monoclinic Ca₃Sc₂N₄ in C2/c / ML-r²SCAN / directionally averaged lattice thermal conductivity κ_l at room temperature for a monoisotopic composition (Peierls–Boltzmann equation, r2SCAN) 4.3 W m⁻¹ K⁻¹
triclinic CuSeBr₆ in P1̄, at 300 K / ML-r²SCAN / isotope-pure lattice thermal conductivity (LTC) 0.65 W m⁻¹ K⁻¹
triclinic Li₂Mg₅Al₂SiTe₁₁ in P1̄ / ML-r²SCAN / directionally averaged lattice thermal conductivity κ_l at room temperature for a monoisotopic composition (Peierls–Boltzmann equation, r2SCAN) 1.47 W m⁻¹ K⁻¹
monoclinic Mg₂AlTaO₆ in P2₁/c, at 300 K / ML-r²SCAN / isotope-pure lattice thermal conductivity (LTC) 5.9 W m⁻¹ K⁻¹
monoclinic NaBaScSi₂O₇ in P2₁/m / ML-r2SCAN+rVV10 / directionally averaged lattice thermal conductivity κ_l at room temperature for a monoisotopic composition (Peierls–Boltzmann equation, r2SCAN) 2.39 W m⁻¹ K⁻¹
LuTa7O19 in P-6c2, at 300 K / ML-r²SCAN / isotope-pure lattice thermal conductivity (LTC) 1.85 W m⁻¹ K⁻¹
monoclinic Sr₆Co₅O₁₅ in C2, at 300 K / ML-r2SCAN+U / isotope-pure lattice thermal conductivity (LTC) 2.45 W m⁻¹ K⁻¹
triclinic Ca₃Mn₄Si₄O₁₈ in P1̄, at 300 K / ML-r2SCAN+U / isotope-pure lattice thermal conductivity (LTC) 3.02 W m⁻¹ K⁻¹
rhombohedral Cs₃Rb₆K₃Re₁₂Te₂₉Se in R3, temperature: 300 / ML-r2SCAN+rVV10 / directionally averaged lattice thermal conductivity κ_l at room temperature for a monoisotopic composition (Peierls–Boltzmann equation, r2SCAN) 0.252 W m⁻¹ K⁻¹
cubic CuAl₃O₆ in Pm3̄m, temperature: 300 / ML-r²SCAN / directionally averaged lattice thermal conductivity κ_l at room temperature for a monoisotopic composition (Peierls–Boltzmann equation, r2SCAN) 18.3 W m⁻¹ K⁻¹
Ca7MgAl6Si5N18 in Pnnm, at 300 K / ML-r2SCAN+rVV10 / isotope-pure lattice thermal conductivity (LTC) 7.7 W m⁻¹ K⁻¹
PbP2O6 in P-31m, at 300 K / ML-r²SCAN / isotope-pure lattice thermal conductivity (LTC) 7.5 W m⁻¹ K⁻¹
tetragonal CaMg₃SnN₄ in I4₁/a / ML-r²SCAN / directionally averaged lattice thermal conductivity κ_l at room temperature for a monoisotopic composition (Peierls–Boltzmann equation, r2SCAN) 4.4 W m⁻¹ K⁻¹
triclinic Ti₂WO₇ in P1̄, at 300 K / ML-r²SCAN / isotope-pure lattice thermal conductivity (LTC) 4.5 W m⁻¹ K⁻¹
monoclinic Sc₃AgSn₂Se₄O₄ in P2₁, at 300 K / ML-r²SCAN / isotope-pure lattice thermal conductivity (LTC) 1.39 W m⁻¹ K⁻¹
orthorhombic K₂NaInP₂ in Ibam, at 300 K / ML-r2SCAN+rVV10 / isotope-pure lattice thermal conductivity (LTC) 2.11 W m⁻¹ K⁻¹